# Properties predicted by machine learning (not calculations)

Compound, Space group, Method, Remark, Result
Ba3RuO7, "P4/mbm, #127", ML-r²SCAN, -, modulus of rigidity 32.4 GPa
Mg2SbN3, "Cmc2_1, #36", ML-r²SCAN, -, "Tr(κL)/3 of the isotopically pure material at 300 K (BTE, r2SCAN functional) 43 W/(m K)"
Nb3Lu on amorphous HfSiO4, -, ML-r²SCAN, a learned potential made the glass; this method failed a lab check, effective work function 3.79 eV
"film of HfLu on a-ZrO2, with 4.5 interfacial O atoms per nm²", -, ML-r²SCAN, a learned potential made the glass; this method failed a lab check, effective work function 3.48 eV